Predictions of a model fitted to DFT for real and hypothetical materials (not simulated directly).

* Li2MoS4 (P-42m), S vacancy: ML-r²SCAN+rVV10 with HSE06 band edges (remark: further charges may be stable) E(+1/0) - E_VBM 1.02 eV
* magnesium gold sulfide MgAu2S2 (Cc, no. 9), Au-site Ba (Ba(Au)): ML-r²SCAN+rVV10 with HSE06 band edges (remark: further charges may be stable) E(+1/0) - E_VBM 1.97 eV
* V2O5 (Cmcm), Mo on V's site: ML-HSE (remark: further charges may be stable) E(+1/0) - E_VBM 2.82 eV
* Na2TeO4 (Pbcn), O vacancy: ML-DD-RSH-CAM (remark: further charges may be stable) E(+1/0) - E_VBM 3.50 eV
* GaAlCu2Te2Se2 (C2, no. 5), Cu-site Sc (Sc(Cu)): ML-r²SCAN+rVV10 with HSE06 band edges (remark: further charges may be stable) E(+1/0) - E_VBM 1.18 eV
* As2TeCu2 (P21/c, no. 14), As-site Si (Si(As)): ML-HSE (remark: further charges may be stable) E(+1/0) - E_VBM 0.03 eV
* intermetallic Nb2Ag2GaBi (I-42d, no. 122), missing Bi atom (v(Bi)): ML-HSE (remark: further charges may be stable) E(+1/0) - E_VBM 0.41 eV
* lead indium sulfide PbIn2S4 (Fd-3m, no. 227), native S interstitial (S(i)): ML-r²SCAN with HSE06 band edges (remark: further charges may be stable) E(+1/0) - E_VBM 0.48 eV
* MgTiO2F2 (Pc), Mg on O's site: ML-HSE (remark: further charges may be stable) E(+1/0) - E_VBM 4.24 eV
* CuGeAsS (R3m, no. 160), H interstitial (H(i)): ML-r²SCAN with HSE06 band edges (remark: further charges may be stable) E(+1/0) - E_VBM 0.35 eV
* CuY3GeSe7 (P63, no. 173), Cu-site Mg (Mg(Cu)): ML-HSE (remark: further charges may be stable) E(+1/0) - E_VBM 2.10 eV
* lanthanum aluminum oxide LaAl3O6 (Cc, no. 9), Al on the O site (Al(O)): ML-HSE (remark: further charges may be stable) E(+1/0) - E_VBM 4.49 eV